compound & symmetry & method & position of the lowest plasmon resonance [eV] \\
\hline
Mg7Pd2In2 & Immm & ML-r2SCAN & 11.2 \\
Sr5Au2Sn & C2/m & ML-r2SCAN & 9.1 \\
GeRuSe₄ & C2/m & ML-r2SCAN+rVV10 & 20.3 \\
YPt₄Cu & F-43m & ML-r2SCAN & 12.0 \\
Hf8IrPd3 & P4/mmm & ML-r2SCAN & 14.2 \\
Ba₂Co₂In₃ & C2/m & ML-r2SCAN & 10.4 \\
Sr2YPd3Sb4 & P-4m2 & ML-r2SCAN & 13.1 \\
Tb4PtPa12 & Im-3m & ML-r2SCAN & 13.7 \\
Sr₅Ge₆ & P-6m2 & ML-r2SCAN & 12.3 \\
Ca₂Ag₆As₃ & P-62m & ML-r2SCAN & 11.4 \\
SnAuAl & P4/mmm & ML-r2SCAN & 13.6 \\
Ti₂PdPtCu₂In₂ & P-4m2 & ML-r2SCAN & 13.3 \\
Y₂ZnSnSi & Pmmn & ML-r2SCAN & 14.2 \\
Ba₆Ag₂S & P2₁/c & ML-r2SCAN & 7.0 \\
ScIn₂Bi & P4/mmm & ML-r2SCAN & 12.5 \\
Ba₅VNb₄ & C2/m & ML-r2SCAN & 8.2 \\
Ir₂GaIn & I4/mmm & ML-r2SCAN & 18.0 \\
Hf₄Ti₆In₂GeC₃ & I4/mmm & ML-r2SCAN & 16.9 \\
LaCo5Ge2 & Immm & ML-r2SCAN & 15.6 \\
BaYNi₂B₂ & P-3m1 & ML-r2SCAN & 11.3 \\
Sc₂Ta₃NbIn₂N₇ & P6₃/mcm & ML-r2SCAN & 13.9 \\
Sr₄ZnSi₃ & Pmm2 & ML-r2SCAN & 11.4 \\
LiPd₂Be₁₅ & R-3m & ML-r2SCAN & 19.2 \\
CoGa₃Ge₄ & I-4 & ML-r2SCAN & 15.9 \\